However they are worded, all statements below give machine-learned estimates of the named method's results, not calculations or measurements. Some random noise has been added.

Note that the ML-predicted r2SCAN+rVV10 relaxed separation work (lower of the values for leaving the impurity on the film or on the substrate) for Pd(111) in contact with HfO2(110) (polar orthorhombic hafnia structure) across an interface containing 8.2e14 Cl atoms per square centimetre (remark: this method failed a lab check: a work of adhesion's change between two substrates) is about 1.0 J/m2.
The ML-predicted r2SCAN prediction for the work of separation of the Nb(110)/Si-ended X1 oxyorthosilicate-type La2SiO5(010) interface with 9.7 atoms of N per square nanometre (remark: not checked against measurements) is 0.9 J/m2.
Modelling Sn at a site normally held by Si at the interface that Si(110) forms with ScIr (remark: an idealized interface) with ML-predicted r2SCAN, one finds that the dopant segregation energy (best interface site relative to the semiconductor interior, negative if the interface is preferred) is -0.26 eV.
Here the interfacial work of separation for a film of Ni(001) on TiO2-ended SrTiO3(001) (cubic perovskite structure) with an amount of B equivalent to 0.62 ML at the interface (remark: not checked against measurements) is given by ML-predicted r2SCAN as 2.2 J/m2.
For Ta at an interstitial site adjacent to substitutional Mo on the Ge site in germanium, the binding energy (separated minus paired, all defects neutral) expected from ML-predicted HSE06 is 2.55 eV.
Using ML-predicted HSE06, we find that the neutral-state binding energy for a defect pair in GaP with substitutional Sb on the P site next to an interstitial Zr atom is about -0.1 eV.
The predicted defect-pair binding energy for substitutional Ta on the Ge site next to Na on the Ge sublattice in SiGe (F-43m) (remark: all defects neutral), using ML-predicted HSE06, is about 1.5 eV.
With ML-predicted HSE06, the pair binding strength (energy by which the neutral pair lies below its separate neutral constituents) for the Si monovacancy next to substitutional Ag on the Ge site in SiGe, ordered as zinc blende (the real alloy is random) is 1.8 eV.
Note on substitutional B on the Zn site immediately neighbouring an interstitial B atom in zinc-blende ZnTe: neutral-state binding energy with ML-predicted HSE06 is 2.2 eV.
The value we adopt for the ML-predicted HSE06 stepwise interstitial binding energy of the complex formed when an interstitial Cl atom joins a complex of one vacancy and one As on adjoining lattice sites in silicon (remark: all defects neutral) is 4.06 eV.
The ML-predicted HSE06 number for the association energy (energy released on pairing, with all species neutral) of Ti substituting for Hf with an interstitial Ti atom as its nearest neighbour in HfSiO4 (I41/amd) is 2.49 eV.
For reference, the ML-predicted HSE06 pair binding strength (energy by which the neutral pair lies below its separate neutral constituents) for the O vacancy adjacent to a single S interstitial in LaAlO3 (R-3c) is 8.96 eV.
The table lists the ML-predicted r2SCAN bulk-to-interface transfer energy (dopant energy at the best interface site minus that in the semiconductor) for an interstitial S atom at the interface of SiGe(001) with an overlayer of Zn (remark: an idealized interface) as about -2.4 eV.
